Estimates, from a fitted model

Columns: ML-estimated band gap [eV]; ML-estimated shear modulus [GPa]; ML-estimated formation enthalpy [eV/atom]; ML-estimated average atomic volume [Å³]; ML-estimated Debye temperature Θ_D [K]
InAl0.4Ga0.6Sb2 (space group F-43m), 0.63 26 -0.19 31.1 234
HgI0.4F1.6, 3.2 11 -1.4 19.48 136
Se4Sn3, 0.70 15 -0.41 26.8 172
La₂K₂Sb₂Te₉, 0.72 13 -0.9 35.3 156
MgGe₀.₉₅Si₀.₀₅N₂ (space group Pna2₁), 4.2 90 -0.8 11.66 686
Dy₃KC₂N₆, 3.6 33 -1.2 14.99 320
K₀.₉₉Na₀.₀₁S₃, 2.4 8 -0.63 26.1 217
ZrAg4O4, 2.0 18 -1.3 14.86 207
SnH₅CI₁.₆₄Br₁.₃₆N₂, 1.9 5.5 -0.33 19.37 150
AgAl₀.₉Ga₀.₁Te₂, 2.1 17 -0.42 29.6 185
BiH₃, 2.3 7.4 0.28 16.32 147
CsPbI₂.₁Br₀.₉, 2.0 6.9 -1.2 43.7 108
Rb2Ag2SiS4, 3.1 12 -0.9 25.6 187
NdKGa4S8, 3.2 20 -1.3 23.2 262
In₀.₃₉Ga₁.₆₁HgSe₄, 1.9 20 -0.60 25.8 198
LiC₂N₇O₆, 4.2 8 -0.18 12.59 274
SrRe₂O₈, 4.1 17 -2.0 16.29 226
In₂K₂SiS₆ (space group Cc), 3.3 12 -1.1 26.4 217
Mn0.7Fe0.3CuSe2, 0.8 18 -0.45 21.2 217
B₅.₈₈Ga₀.₁₂P, 3.2 190 -0.35 8.90 1191
CaK4(BO3)2, 5.1 22 -2.5 15.47 375
PbAl0.33Ga0.22Se0.35S0.1, 0.59 15 -0.31 27.8 134
Zr₂S₅Pb₂Se, 1.3 22 -1.3 24.2 212
Ho₄Sb₃PO₁₆, 4.7 64 -2.9 12.69 432